Learned estimates of DFT results for possibly hypothetical materials (not first-principles results):

amorphous As25Sb10S65
functional: ML-r²SCAN+D3
remark: a learned potential made the glass
formation energy: -0.1 eV/atom

BaB2S4 (space group P2_1/c), point defect S_B
functional: ML-DD-RSH-CAM
remark: further charges may be stable
transition level above valence band (+1/0): 1.2 eV

Ga0.625Al0.375As–In0.875Ga0.125As0.375P0.625 heterointerface (substrate: GaAs(001))
functional: ML-HSE06+SOC
remark: this method failed a lab check
hole barrier from the first layer into the second: -0.1 eV

Hf6U4Se19 (space group P42/n), (111) surface
functional: an ML model of the study of adsorption in HSE06 (starting from r²SCAN+rVV10's structures)
adsorption energy of S by HSE06: -0.9 eV